Rough figures, taken from calculations and perturbed at random

crystal & case & functional & remark & result \\
\hline
bixbyite In2O3 & substitutional beryllium on the indium sublattice & approximate HSE06 & - & 0/-1 level relative to the VBM 1.28 eV \\
monoclinic Ga2O3 & nearest-neighbor pair of Si in place of one Ga atom and substitutional Ge on the Ga sublattice & approximate HSE06 & at or just beyond a band edge in HSE06 & E(+2/0) − E_VBM 3.79 eV \\
α-quartz SiO2 & As at a Si site paired with C replacing an O atom & approximate HSE06 & As_Si–C_O can rearrange into a lower defect & 0/-1 ionization level above the VBM 5.54 eV \\
monoclinic ZrO2 & nearest-neighbour pair of one Ta atom in place of a host Zr atom and a vacant Zr site & approximate HSE06 & the host may rearrange around Ta_Zr–v_Zr(+1); the host may rearrange around Ta_Zr–v_Zr(0) & transition level above valence band (+1/0) 2.26 eV \\
polar orthorhombic HfO2 & Y-on-Hf substitution and Ti on the Hf sublattice on neighbouring sites & approximate HSE06 & - & 0/-1 ionization level above the VBM 0.73 eV \\
4H-SiC & Al substituting for Si immediately neighbouring C occupying one Si site & approximate HSE06 & - & ε(0/-1) referenced to the valence band edge 0.4 eV \\
Hf0.5Zr0.5O2 in hafnia's polar orthorhombic form, with Hf and Zr in alternate (001) planes & Y on Hf's site next to Y on Zr's site & approximate HSE06 & the host may rearrange around Y_Hf–Y_Zr(+1) & +1/0 level, VBM-referenced -0.19 eV \\
wurtzite AlN & Be on the Al sublattice directly beside Be at a site normally held by Al & approximate HSE06 & - & -1/-2 ionization level above the VBM 2.11 eV \\
silicon & Au_Si-C_i pair & approximate HSE06 & Au_Si–C_i(-1) can rearrange into a lower defect; Au_Si–C_i can rearrange into a lower defect & transition level above valence band (-1/-2) 0.68 eV \\
theta-Al2O3 & vacancy of Al next to a vacancy of O & approximate HSE06 & - & position of the 0/-1 level above the VBM 1.99 eV \\